* film of Nb3Ir on InGaP2(001): ML-r²SCAN with HSE06 band edges (remark: this method failed a lab check) barrier height Φ_Bp 0.98 eV
* NiSi on AlN(10-10): ML-r²SCAN with HSE06 band edges (remark: this method failed a lab check) barrier height Φ_Bp 3.16 eV
* film of CaSn3 on Si(001): ML-r²SCAN with HSE06 band edges (remark: this method failed a lab check) barrier height Φ_Bp 0.84 eV
* film of Yb3Ge5 on Si(001): ML-r²SCAN with HSE06 band edges (remark: this method failed a lab check) barrier height Φ_Bp 0.90 eV
* film of Hf5Ga3 on GaN(000-1): ML-r²SCAN with HSE06 band edges (remark: this method failed a lab check) barrier height Φ_Bp 2.59 eV
* film of VSb2 on CdS(10-10): ML-r²SCAN with HSE06 band edges (remark: this method failed a lab check) barrier height Φ_Bp 1.79 eV
* film of CaBi2 on ZnO(10-10): ML-r²SCAN with HSE06 band edges (remark: this method failed a lab check) barrier height Φ_Bp 2.77 eV
* PdCoO2 on Si(110), with segregated Se: ML-r²SCAN with HSE06 band edges (remark: this method failed a lab check) barrier height Φ_Bp 0.84 eV